Output of a DFT surrogate for possibly hypothetical materials

[an ML model of an optimally tuned hybrid] Ca3Al2Si3S12 in Ia-3d: estimated energy gap = 4.12 eV